Within ML-DFT-r2SCAN, Sb2O2(WO3) in Aem2 is found to have an ion-clamped dielectric constant of 6.60.

La3ScSe6 in Cmc21 was studied in ML-r²SCAN+rVV10, where its bulk modulus equals 52 GPa.

Within ML-DFT-HSE06, KAgBiCl5 in C2/c is found to have an estimated bandgap energy of 3.64 eV.

the (6 0 -1) Ba3Pd4As4 surface in C2/m was studied in ML-DFT-r2SCAN, where its electron work function equals 3.33 eV.

Within ML-DFT-r2SCAN, Hf3Rh5 on top of SiGe(100) is found to have an interface energy E_int of 0.44 J/m2.

YbMg8Co2Ge8Rh2 in P-4m2 was studied in ML-DFT-r2SCAN, where its bulk modulus equals 82 GPa.

Within ML-DFT-r2SCAN, the (110) surface of Ag2MgSnS4 in P-1 (from the bulk band edges) is found to have an ionization energy of 6.12 eV.

Within ML-DFT-r2SCAN, largely disordered ScSr on a ZrO2 substrate, with 4.5 interfacial O atoms per nm² (remark: a learned potential made the glass) is found to have a rigid work of separation of 4.18 J/m2.

the cubic PbSe(100)/monoclinic Ba2ZnO3(010) interface was studied in ML-r²SCAN+rVV10 (remark: this method failed a lab check), where its work of separation per unit area equals 0.54 J/m2.

TiSe (titanium(II) selenide) in P-6m2 was studied in ML-DFT-HSE06, where its estimated bandgap energy equals 0.00 eV.

Within ML-r²SCAN+rVV10 with HSE06 band edges, a film of cubic Cr(100) on tetragonal CdSnP2(100) (remark: this method failed a lab check) is found to have an electron barrier height of 0.53 eV.

Within ML-DFT-r2SCAN, ZrHf2N4 in Cmcm is found to have a heat of formation of -1.86 eV per atom.

Within an ML model of a dielectric-dependent hybrid with spin–orbit coupling, the β-Al1.25In0.5Ga0.25O3–β-(AlxIn1−x)2O3 (x = 0.75) heterointerface on a (−201) β-Al0.75In0.25GaO3 substrate (remark: this method failed a lab check) is found to have a valence band step from the second layer to the first layer of 0.16 eV.

Mg3BeSi3As6Te in R3 was studied in ML-r²SCANh, where its total (electronic + ionic) dielectric constant equals 10.1.

Sr6Nb5In3GeO25 in P21 was studied in ML-r²SCANh, where its ion-clamped dielectric constant equals 4.18.

Within ML-DFT-HSE06, CaB2O4 (calcium metaborate) in I422 is found to have an ion-clamped dielectric constant of 2.73.

Within ML-r²SCAN+rVV10 with HSE06 band edges, a film of hexagonal Mg(0001) on cubic AlAs(110) (remark: this method failed a lab check) is found to have an electron barrier height of 0.73 eV.

the tetragonal RuO2(110)/orthorhombic Cu3Ge(001) interface was studied in ML-r²SCAN+rVV10 (remark: this method failed a lab check), where its work of separation per unit area equals 1.67 J/m2.

Within ML-DFT-r2SCAN, YbNiSi2 in Cmcm is found to have a bulk modulus of 114 GPa.

Within ML-r²SCAN+rVV10, SrLa4Cd3 in I4/mmm is found to have a bulk modulus of 36.6 GPa.

Within ML-DFT-r2SCAN, V(Y)^0 in Y2Zn2Pb in P42/mnm (Y-rich) is found to have an E_f of 2.45 eV.

C10H21NO7 in P21 was studied in ML-r²SCAN+rVV10, where its effective mass of electrons equals 7.6 m₀.

Within ML-DFT-r2SCAN, CaYbPtSb3 in Fmmm is found to have a modulus of rigidity (G) of 21.0 GPa.

Within ML-DFT-r2SCAN, amorphous Mo78Ni12P10 (remark: a learned potential made the glass) is found to have a ρ of 9.46 g cm⁻³.

Within an ML model of a dielectric-dependent hybrid with spin–orbit coupling, the SrZrxSn1−xO3 (x = 0.25)–BaxPb1−xTiO3 (x = 0.5) heterointerface on a (001) La0.5Bi0.5InO3 substrate (remark: this method failed a lab check) is found to have a conduction band step from the first layer to the second layer of -1.34 eV.

Within ML-DFT-r2SCAN, crystalline Al3Mo on amorphous Al2O3 (remark: a learned potential made the glass; this method failed a lab check) is found to have an effective work function (EWF) of 3.78 eV.

Within ML-r²SCAN with HSE06's shift, a-(HfO2)0.367(BaO)0.333(La2O3)0.111(TiO2)0.189 (remark: a learned potential made the glass; this method failed a lab check) is found to have an estimated Tauc gap of 4.77 eV.

ordered CuAl5Se0.25S7.75 in P1 was studied in ML-DFT-HSE06, where its estimated bandgap energy equals 3.12 eV.

Within an ML model of a dielectric-dependent hybrid with spin–orbit coupling, the LaScO3–CaZrxSn1−xO3 (x = 0.5) heterointerface on a (001) K0.5Ag0.5Ta0.75Sb0.25O3 substrate (remark: this method failed a lab check) is found to have a conduction band step from the first layer to the second layer of -0.19 eV.

Within ML-r²SCAN+U, CaLa3Mo2O11 in Ibam is found to have a hole effective mass mp* of 10.5 m₀.

Within ML-DFT-HSE06, ZnAs2 (zinc diarsenide) in P43212 is found to have an estimated bandgap energy of 1.81 eV.

amorphous Ni65Ge35 oxide was studied in ML-r²SCAN+rVV10 (remark: a learned potential made the glass), where its Young modulus equals 91 GPa.